Approximate values: calculated results with some random noise added.

Checked the approximate HSE06 transition level ε(0/-) measured from the VBM for the complex formed by the vacancy and O at an interstitial site (V_Ge–O_i) in Ge and got about 0.83 eV.
For the complex formed by C incorporated on the O sublattice and H at an interstitial site (C_O–H_i) in Hf1 O2 (No. 29), the approximate PBE0 transition level ε(3+/+) measured from the VBM is 3.46 eV.
With the approximate r2SCAN functional, the transition level ε(0/-) measured from the VBM for the complex formed by B incorporated on the Si sublattice and Ge incorporated on the Si sublattice (BSi–GeSi) in beta-Si3N4 works out to about 0.9 eV.
The transition level ε(+/0) measured from the VBM that approximate HSE06 assigns to the complex formed by antisite C on the Si sublattice and O incorporated on the C sublattice (CSi–OC) in 4H-SiC is about 3.03 eV.
The approximate PBE0 functional places the transition level ε(-/2-) measured from the VBM for the complex formed by Sr incorporated on the Hf sublattice and W incorporated on the Hf sublattice (SrHf–WHf) in ordered Hf0.5Zr0.5O2 (No. 7, alloy in an ordered configuration) at about 4.5 eV.
[approximate HSE06] The transition level ε(-/4-) measured from the VBM for Zr on Hf's site next to a vacancy of Hf in monoclinic HfO2 (P21/c) (remark: the host may rearrange around Zr_Hf–v_Hf(-1); Zr_Hf–v_Hf(-4) may not be converged) is 2.2 eV.
For a system consisting of the complex formed by C incorporated on the O sublattice and Sr incorporated on the Hf sublattice (CO–SrHf) in Hf1 O2 (No. 29) (remark: C_O–Sr_Hf(+5) has rearranged away from the named sites; C_O–Sr_Hf(+5) may not be converged; C_O–Sr_Hf(+4) has rearranged away from the named sites; C_O–Sr_Hf(+4) may not be converged), the approximate r2SCAN transition level ε(5+/4+) measured from the VBM is about -0.6 eV.
